formula & space group & method & plasma frequency ωp [eV] \\
\hline
FeZn13 & No. 65 & ML-r²SCAN & 4.48 \\
Sc4BeFe2Si6Pd2 & No. 194 & ML-r²SCAN & 2.03 \\
MnAs2 & Pnnm & ML-r²SCAN+rVV10 & 3.28 \\
Ni2CrMgO6 & No. 139 & ML-r²SCAN+U & 1.53 \\
Sc18Ga2Te9As4Se3 & No. 5 & ML-r²SCAN & 2.40 \\
V5FeMo8Os5Ru & No. 99 & ML-r²SCAN & 4.16 \\
Ba2PdAu & No. 160 & ML-r²SCAN+rVV10 & 3.11 \\
Sr2Mg7Ga & P-4m2 & ML-r²SCAN & 4.89 \\
Li3Tl2 & P63/mmc & ML-r²SCAN & 4.73 \\
SrAgZn & No. 12 & ML-r²SCAN & 4.30 \\
Dy3Pt2Ga9 & R-3 & ML-r²SCAN & 3.17 \\
LaY3Mg4 & No. 123 & ML-r²SCAN & 2.82 \\
MnNi6Zn & No. 139 & ML-r²SCAN & 5.29 \\
NbCoNi9Pt & No. 1 & ML-r²SCAN & 2.91 \\
Cr6FeRh5 & No. 71 & ML-r²SCAN & 3.72 \\
Lu3PdO & No. 176 & ML-r²SCAN & 2.28 \\
NbPd5As & No. 123 & ML-r²SCAN & 2.87 \\
SrInAs & P4/nmm & ML-r²SCAN+rVV10 & 3.30 \\
Mn6Nb7V3Ir & No. 189 & ML-r²SCAN & 2.62 \\
Eu4Lu3CuAg3RhO16 & No. 99 & ML-r²SCAN & 1.35 \\
TaCoGa2 & No. 99 & ML-r²SCAN & 3.66 \\
Al23B50 & No. 2 & ML-r²SCAN & 3.25 \\
Ca3Ni2Ge4 & C2/m & ML-r²SCAN & 3.43 \\
GaSc & Pm-3m & ML-r²SCAN & 4.59 \\